Estimates, from a fitted model

Columns: ML-estimated high-frequency relative permittivity; ML-estimated highest phonon frequency [cm⁻¹]
PbZr0.57Ti0.43O3, 5.8, 756
Mn0.92Fe0.08O, 4.82, 417
EuTaO4, 4.40, 797
ordered Cs0.25Na0.75Br, 2.56, 152
Tl2Se3, 10.7, 221
MoS3, 9.0, 551
Pb2RbBrCl4, 4.05, 209
Al0.2In0.8N, 6.0, 696
monoclinic I2O7 (C2/c), 3.94, 912
SmH5Se2S8, 4.90, 1864
MoCl2O2, 4.13, 999
Er0.3VGd0.7O4, 4.07, 893
Zn2HoEuSb3, 15.2, 197
LaBaO3, 4.01, 551
Rb6SrTa2N6, 4.18, 801
ReBa2H11, 3.82, 1936